These calculated values have been blurred a little, so none is exact

With approximate hybrid DFT (HSE06), we obtain for Y on Ca's site next to interstitial F in CaF2 in Fm-3m (remark: the host may rearrange around Y_Ca–F_i(-1)) a pairing energy ((Y_Ca–F_i)¹⁻ from Y_Ca⁰ + F_i¹⁻, positive = bound) of 0.17 eV.
With approximate hybrid DFT (HSE06), we obtain for the Mg-Ti pair (Mg_Hf–Ti_Hf) in m-hafnia (remark: Mg_Hf–Ti_Hf(-4) may not be converged) a transition level (3-/4-) above E_v of 5.46 eV.